Formula & Symmetry & System & Method & Remark & Transition level ε(0/-1) measured from the VBM [eV] \\
\hline
LiBS2 & P1 & S on B's site & ML-HSE06 & further charges may be stable & 1.60 \\
trigonal B$_{2}$BiFO$_{4}$ & P3$_{2}$ & selenium dopant on a fluorine site (SeF) & ML-r²SCAN with HSE06 band edges & further charges may be stable & 2.47 \\
triclinic Ag$_{10}$O$_{13}$Si$_{4}$ & P-1 & arsenic dopant on a silicon site (AsSi) & ML-r²SCAN with HSE06 band edges & further charges may be stable & 1.57 \\
tetragonal P$_{4}$SiTiZn$_{2}$ & I-4 & zinc-on-titanium antisite (ZnTi) & ML-r²SCAN with HSE06 band edges & further charges may be stable & 0.37 \\